Calculated results with some random noise added

approximate HSE06 run on wurtzite GaN, calcium substituting for gallium beside carbon in place of one gallium atom finished: energy lowering upon pairing, C_Ga(+1) + Ca_Ga(0) → C_Ga–Ca_Ga(+1) = 2.16 eV
approximate HSE06 run on monoclinic ZrO2, H interstitial directly beside a single C atom replacing O finished: stabilization energy of the pair in C_O(+2) + H_i(+1) → C_O–H_i(+3) = 1.38 eV